Rough figures, taken from calculations and perturbed at random.

If you need the energy of segregation to the interface from within InP for the Si-for-Al or Si-for-In substitution at the heterointerface of In₀.₅Al₀.₅As on (001)-oriented InP (0.72×10¹⁴ atoms/cm²), approximate r²SCAN gives about -0.04 eV.
The GB segregation energy E_seg per defect for the S-doped Cu Σ3(111) GB (substitution at the open site, 2-fold cell), according to approximate r²SCAN (Ansatz, on a learned potential's structure, mesh ang: 32), is 0.04 eV.
In this work, the transition level ε(+/0) measured from the VBM for C on B's site next to a vacancy of N in h-BN (P63/mmc) (remark: C_B–v_N can rearrange into a lower defect) at the approximate HSE level is about 2.67 eV.
As for interstitial F (Fᵢ) diffusion in rhombohedral TaLiO₃ (1+ charge state) (remark: The r2SCAN search in 80 sites also met a path whose top is at only about 2.2 eV; At the highest saddle the closed shell isn't the lowest electronic state), the migration barrier for 3D diffusion with approximate r²SCAN comes out at 2.30 eV.
The energy at the As site in the second atomic layer of GaAs relative to the main interface site obtained with approximate r²SCAN for O in place of As at the interface of Al0.25Ga0.75As on GaAs(001) (1.56×10¹⁴ per cm²) is 0.52 eV.
[approximate r²SCAN+rVV10 with HSE06 band edges] The valence-band offset (CdCN₂ minus WO₃) for the CdCN₂(011̄2) (R3̄m)/WO₃(001) (P4/nmm) interface is about 1.94 eV.
The binding energy of the complex for Sc_Zr (q = -1) + Si_Zr (q = +1) ⇌ (Sc_Zr-Si_Zr) (q = 0) (energy cost of separating the pair) that approximate HSE assigns to Sc on Zr's site next to Si on Zr's site in monoclinic ZrO2 (P21/c) is about 0.67 eV.
The approximate HSE functional places the migration barrier for 3D diffusion for interstitial Mn (Mnᵢ) diffusion in diamond-cubic C (neutral charge state, unpaired electrons: 1) (remark: If the spin changes on the way, to 3 unpaired electrons, the barrier in r2SCAN could be as low as 1.38 eV; If the spin changes on the way, to 3 unpaired electrons, the barrier in HSE06 could be as low as 0.82 eV) at 1.5 eV.
The value we adopt for the approximate HSE migration barrier for 3D diffusion of vacancy-assisted diffusion of substitutional Zr on Al sites in corundum Al₂O₃ (2- charge state) is 2.5 eV.
Entry for C on O's site next to Fe on Ga's site in β-Ga2O3 (C2/m) (remark: the host may rearrange around C_O–Fe_Ga(+6); C_O–Fe_Ga(+6) may not be converged; the host may rearrange around C_O–Fe_Ga(+5); C_O–Fe_Ga(+5) may not be converged): approximate r²SCAN transition level ε(6+/5+) measured from the VBM = 1.79 eV.
The entry for a film of VB(010) (Cmcm) on ScPdSb(110) (F4̄3m) (remark: this method failed a lab check: work of separation) records the approximate r²SCAN+rVV10 work per unit area to separate the interface into two free surfaces as about 3.23 J/m².
Turning to substitutional C on the N site at the Al₀.₂₅Ga₀.₇₅N/GaN(0001) interface (2.85×10¹⁴ atoms/cm²), the approximate r²SCAN partitioning energy (bulk Al₀.₂₅Ga₀.₇₅N minus bulk GaN) amounts to 0.40 eV.
Our approximate HSE estimate of the shift of the VBO and CBO (InAs − GaSb) for substitutional N on the Sb site at the InAs/GaSb(001) interface (1.33×10¹⁴ atoms/cm²) is about 0.09 eV.
Method: approximate r²SCAN+rVV10; property: work per unit area to separate the interface into two free surfaces; structure: a film of ScAl₃(100) (Pm3̄m) on LaZn(110) (Pm3̄m); value: 2.28 J/m².
Estimated metastable transition level ε(+/0) measured down from the CBM for Vac_As–C_As in zinc-blende AlAs (F4̄3m, cubic) (approximate HSE): 1.80 eV.
Approximate r²SCAN | Ag migration by the vacancy mechanism in TiSi2 (Fddd, C54, on Ti's site, paired with a vacancy of Ti) | 3D migration energy E_m (upper bound) | about 4.2 eV
The short answer is that the approximate r²SCAN transition level ε(+/0) measured from the VBM for Vac_N–In_Ga in wurtzite GaN is about 2.30 eV.
For Sn in place of Al or Ga at the interface of Al0.5Ga0.5As on GaAs(001) (1.56×10¹⁴ per cm²), we find the approximate HSE energy of segregation to the interface from within GaAs to be 0.0 eV.
